Approximate values: calculated results with some random noise added.

Approximate hybrid DFT (HSE06) puts the E_bind (neutral defects, energy cost of separating the pair) for C on Ga's site next to P on N's site in wurtzite GaN (P63mc) (remark: C_Ga–P_N(+1) can rearrange into a lower defect; C_Ga–P_N can rearrange into a lower defect) at 1.45 eV.
If approximate r2SCAN+rVV10 with HSE06 band edges is used for Mo0.5W0.5S2 on PtS2 (remark: this method failed a lab check: barrier for holes), the resulting valence band offset ΔEv (positive if lower in Mo₀.₅W₀.₅S₂) is about -0.4 eV.
Approximate r2SCAN+rVV10 predicts the ideal work of separation (unrelaxed) for the osmium (0001)–single-layer germanium monosulfide interface (remark: the sheet didn't stay whole) to be 2.1 J/m2.
For a Si-for-Al substitution neighboring a Hf-for-Al substitution (Si_{Al}–Hf_{Al}) in rhombohedral perovskite LaAlO₃, we find the approximate hybrid DFT (HSE06) E_bind (neutral defects, energy cost of separating the pair) to be 0.12 eV.
The approximate r2SCAN (Ansatz, unrelaxed, spin orbit: False) result for the ΔSBH for electrons of the Sn_Si impurity at film site 10 in wide sample 10 of the Si/a-Ti₀.₅₀Si₀.₅₀ interface (local coordination 4 Ti + 3 Si) is 0.05 eV.
Property: valence band offset ΔEv (positive if lower in SrIn₂O₄); system: silica (100) (P4₁2₁2) on top of strontium indate (001); approximate r2SCAN+rVV10 with HSE06 band edges value: about -1.0 eV.
Note on the Si-on-Si₀.₇₅Ge₀.₂₅(001) heterojunction with B incorporated on an interfacial Ge or Si lattice site (0.83×10¹⁴ per cm²) (remark: the alloy is an ordered stand-in): E_seg (from bulk Si) with approximate DFT (r2SCAN) is 0.0 eV.
For Si on Sc's site next to a vacancy of O in cubic Sc2O3 (Ia-3), the approximate DFT (r2SCAN) E(d = 4.2 Å) − E(nearest pair) for q = +3 (lowest found) is about 1.19 eV.
The value we adopt for the approximate hybrid DFT (HSE06) E_bind (neutral defects, energy cost of separating the pair) of a S monovacancy neighboring an Ag-for-Zn substitution (V_{S}–Ag_{Zn}) in cubic ZnS is about 1.93 eV.
For a Ga monovacancy (V_{Ga}) in GaSb-I, we find the approximate DFT (r2SCAN) (2-/3-) defect level above the top of the valence band to be about 0.33 eV.
Modelling hexagonal gallium nitride (112̄0) on top of calcium manganite (010) with approximate r2SCAN+rVV10 with HSE06 band edges, one finds that the valence band offset ΔEv (positive if lower in CaMnO₃) is 0.83 eV.
Method: approximate DFT (r2SCAN); property: segregation energy E_seg from the InP interior; structure: the hydrogen interstitial at the interface between In₀.₅Ga₀.₅As and the InP(001) substrate (1.43×10¹⁴ per cm²); value: about 0.0 eV.
For Zn in place of Al, Ga or In at the interface of In0.5Al0.5As on In0.5Ga0.5As(001) (1.44×10¹⁴ per cm²), the partitioning energy (bulk In₀.₅Al₀.₅As minus bulk In₀.₅Ga₀.₅As) expected from approximate hybrid DFT (HSE06) is 0.10 eV.
For the E_bind (Y_{Hf}⁰ + Y_{Hf}⁰ -> (Y_{Hf}–Y_{Hf})⁰, energy cost of separating the pair) of an Y-for-Hf substitution neighboring an Y-for-Hf substitution (Y_{Hf}–Y_{Hf}) in ordered Hf₀.₅Zr₀.₅O₂ (Pc, an ordered alloy), approximate hybrid DFT (HSE06) yields about 0.21 eV.
The short answer is that the approximate PBE0 (6+/2+) defect level above the top of the valence band for N on O's site next to a vacancy of O in rutile SnO2 (P42/mnm) (remark: N_O–v_O(+6) may not be converged; the host may rearrange around N_O–v_O(+6)) is about 0.3 eV.
